# Values estimated by a neural network for known or invented materials (not first-principles results)

At the ML-HSE06 level, LiAgUS$_3$ [Cmcm, orthorhombic] shows an estimated band gap of 2.19 eV.

At the ML-HSE06 level, PdPt$_4$SiSb [P4/mmm, tetragonal] shows an estimated band gap of 0.00 eV.

According to ML-HSE06, ZnSBr$_2$ [R3m, rhombohedral] has an estimated band gap of 3.49 eV.

At the ML-evGW0 level, Ni$_2$Zr$_3$O$_8$ [P4$_3$32, cubic] shows an estimated band gap of 4.49 eV.

At the ML-DD-r2SCANH with spin-orbit coupling level, CuTe$_2$Br [P2$_1$/c, monoclinic] shows an estimated band gap of 1.29 eV.

According to ML-HSE06, NaNO3 [R3m] has an estimated band gap of 5.03 eV.

At the ML-HSE06 level, LaScCrN4 [C2/c] shows an estimated band gap of 2.24 eV.

According to ML-HSE06, CsRbTeS2 [Fmmm] has an estimated band gap of 1.87 eV.

According to ML-HSE06, Sm$_2$CuAtO$_4$ [P$\bar{6}$m2, hexagonal] (remark: 4f levels left out) has an estimated band gap of 1.40 eV.

According to ML-GW (G₀W₀@r2SCAN), Na$_2$TiO$_3$ [Cmcm, orthorhombic] has an estimated band gap of 6.32 eV.

According to ML-HSE06, Cs3Ca2PaSe6 [C2/m] has an estimated band gap of 2.91 eV.

According to ML-HSE06, ordered Cd$_{0.2}$Zn$_{0.8}$Te$_{0.2}$Se$_{0.8}$ [I$\bar{4}$m2, tetragonal] has an estimated band gap of 1.86 eV.

At the ML-HSE06 level, Ac$_2$CrFeSe$_4$O$_2$ [Fmm2, orthorhombic] shows an estimated band gap of 0.93 eV.

At the ML-HSE06 level, Ag2Sb2PdPb4Cl7 [R-3m] shows an estimated band gap of 0.35 eV.

According to ML-HSE06, In$_5$As$_{11}$O$_{24}$ [C2, monoclinic] has an estimated band gap of 4.07 eV.

According to ML-DD-r2SCANH with spin-orbit coupling, Ba$_3$Ra$_3$Sr$_2$Se$_8$ [I4$_1$/a, tetragonal] has an estimated band gap of 3.53 eV.

At the ML-HSE06 level, Ca$_4$Bi$_2$Al$_8$Te$_{13}$ [I$\bar{4}$, tetragonal] shows an estimated band gap of 2.34 eV.

According to ML-HSE06, Ba$_2$AuAs$_3$ [Fmmm, orthorhombic] has an estimated band gap of 0.00 eV.

At the ML-HSE06 level, Rb$_2$CsEuF$_6$ [Fm$\bar{3}$m, cubic] shows an estimated band gap of 5.03 eV.

According to ML-HSE06, Mg2TeSe [P3m1] has an estimated band gap of 2.70 eV.

At the ML-HSE06 level, AgGeSeS2 [C2/m] shows an estimated band gap of 0.11 eV.

According to ML-HSE06, LiBiMgO$_4$ [Imma, orthorhombic] has an estimated band gap of 2.76 eV.

According to ML-HSE06, NiRbEu$_2$Bi$_2$ [P4mm, tetragonal] has an estimated band gap of 0.03 eV.

According to ML-HSE06, Mg2Ge2P6O15 [I4/mmm] has an estimated band gap of 4.30 eV.